Machine-learning estimates, not calculations

ML-estimated HSE06 predicts that a nearest-neighbor Si_Al–N_i pair in alpha-Al2O3 has a binding energy (positive if they attract) (Fermi level at the conduction band's bottom) of 0.52 eV.
ML-estimated HSE06 gives a nearest-neighbor Ga_Zr–Te_O pair in monoclinic ZrO2 a binding energy (positive if they attract) (Ga_Zr(-1) + Te_O(+2) → Ga_Zr–Te_O(+1)) of 2.13 eV.
ML-predicted HSE06 gives As on O's site next to Y on Hf's site in HfSiO4 (I41/amd) a binding energy (positive if they attract) (between neutral defects) of 2.77 eV.
ML-estimated HSE06 gives a nearest-neighbor Pt_Si–Cr_i pair in c-Si a binding energy (positive if they attract) (Pt_Si(-1) + Cr_i(+1) → Pt_Si–Cr_i(0)) of 1.33 eV.
ML-HSE06 gives a nearest-neighbor F_S–La_Mo pair in 2H-MoS2 (P63/mmc, hexagonal) a binding energy (positive if they attract) (between neutral defects) of 1.93 eV.
ML-estimated HSE06 predicts that a nearest-neighbor C_Hf–Ta_Hf pair in monoclinic HfO2 has a binding energy (positive if they attract) (C_Hf(-4) + Ta_Hf(-1) → C_Hf–Ta_Hf(-5)) of 0.51 eV.
ML-HSE06 gives a nearest-neighbor Si_O–Sn_In pair in ZnGaInO4 (P2/m, monoclinic) (alloy with ordered site occupancy) a binding energy (positive if they attract) (Si_O(0) + Sn_In(+1) → Si_O–Sn_In(+1)) of 0.32 eV.
ML-HSE06 gives a nearest-neighbor Nb_Ga–Sn_Ga pair in β-Ga2O3 a binding energy (positive if they attract) (between neutral defects) of 0.02 eV.
ML-estimated HSE06 predicts that a nearest-neighbor Al_Si–F_i pair in 3C-SiC has a binding energy (positive if they attract) (Fermi level at mid-gap) of 0.43 eV.
estimated HSE06 predicts that a nearest-neighbor C_Zn–H_i pair in wurtzite ZnO has a binding energy (positive if they attract) (C_Zn(+2) + H_i(+1) → C_Zn–H_i(+3)) of 0.22 eV.
surrogate HSE06 gives a nearest-neighbor K_B–N_As pair in cubic BAs a binding energy (positive if they attract) (K_B(0) + N_As(0) → K_B–N_As(0)) of 1.99 eV.
ML-estimated HSE06 gives a nearest-neighbor Ba_Cu–Cl_O pair in cuprite Cu2O a binding energy (positive if they attract) (between neutral defects) of 1.6 eV.
ML-HSE06 gives a nearest-neighbor La_Zr–Re_Zr pair in ordered Hf0.5Zr0.5O2 (Pc, monoclinic) (alloy with ordered site occupancy) a binding energy (positive if they attract) (Fermi level at the host's own trapped hole's level) of -0.05 eV.
estimated HSE06 gives a nearest-neighbor F_N–Se_N pair in zinc-blende BN a binding energy (positive if they attract) (Fermi level at the conduction band's bottom) of 2.51 eV.
ML-estimated HSE06 gives a nearest-neighbor P_Ti–Sn_Ti pair in rutile TiO2 (P42/mnm, tetragonal) a binding energy (positive if they attract) (P_Ti(-1) + Sn_Ti(0) → P_Ti–Sn_Ti(-1)) of 0 eV.
ML-predicted HSE06 gives a nearest-neighbor P_Sn–Be_i pair in rutile SnO2 (P42/mnm, tetragonal) a binding energy (positive if they attract) (between neutral defects) of 0.27 eV.
ML-estimated HSE06 gives a nearest-neighbor Sn_Ge–F_i pair in Ge-I a binding energy (positive if they attract) (Sn_Ge(0) + F_i(+1) → Sn_Ge–F_i(+1)) of -0.02 eV.
ML-predicted HSE06 gives Zr on Ga's site next to interstitial Na in wurtzite GaN (P63mc) a binding energy (positive if they attract) (Zr_Ga(+1) + Na_i(+1) → Zr_Ga–Na_i(+2)) of -0.36 eV.
surrogate HSE06 gives a nearest-neighbor N_O–Sc_La pair in A-La2O3 a binding energy (positive if they attract) (between neutral defects) of 0.12 eV.
surrogate HSE06 predicts that Ba on Ga's site next to N on P's site in zinc-blende GaP (F-43m) has a binding energy (positive if they attract) (Ba_Ga(+1) + N_P(0) → Ba_Ga–N_P(+1)) of 0.96 eV.
estimated HSE06 predicts that a nearest-neighbor Sn_Si–N_i pair in low quartz (SiO2) has a binding energy (positive if they attract) (between neutral defects) of 0.37 eV.
estimated HSE06 predicts that Na on Al's site next to Re on Al's site in wurtzite AlN (P63mc) has a binding energy (positive if they attract) (Na_Al(-1) + Re_Al(+2) → Na_Al–Re_Al(+1)) of 2.06 eV.
ML-HSE06 gives a nearest-neighbor Mo_W–Sb_W pair in 2H-WSe2 a binding energy (positive if they attract) (Fermi level at mid-gap) of -0.15 eV.
ML-predicted HSE06 predicts that a nearest-neighbor Ga_O–S_O pair in tetragonal GeO2 has a binding energy (positive if they attract) (Ga_O(+5) + S_O(0) → Ga_O–S_O(+5)) of 1.07 eV.
ML-estimated HSE06 predicts that a nearest-neighbor La_In–Mn_Ga pair in CuAu-type In0.5Ga0.5As (alloy with ordered site occupancy) has a binding energy (positive if they attract) (between neutral defects) of 0.08 eV.
ML-estimated HSE06 predicts that Ti on Si's site next to Zr on Si's site in β-Si3N4 (P63/m) has a binding energy (positive if they attract) (Ti_Si(-1) + Zr_Si(-2) → Ti_Si–Zr_Si(-3)) of -0.39 eV.
ML-HSE06 gives a nearest-neighbor C_As–P_As pair in ZB GaAs a binding energy (positive if they attract) (Fermi level at the conduction band's bottom) of -0.03 eV.